Output of a DFT surrogate for known or invented materials:

rock salt-type LiCl(110)/Pd(001) interface; ML-r2SCAN+rVV10 (remark: this method failed a lab check); reversible work per unit area to separate the interface into two free surfaces: 0.78 J m⁻²
AgTe₂ (C2/m, #12); ML-hybrid DFT (HSE06); estimated band gap: 0.00 eV
C₉H₇N₃ (P1̄, #2), N_{C}; ML-r2SCAN with HSE06 band edges (remark: further charges may be stable); (1+/0) level relative to the valence band maximum: 0.83 eV
Ba₄Sb₂InGaO₁₂ (R3̄, #148); ML-hybrid DFT (HSE06); estimated band gap: 2.62 eV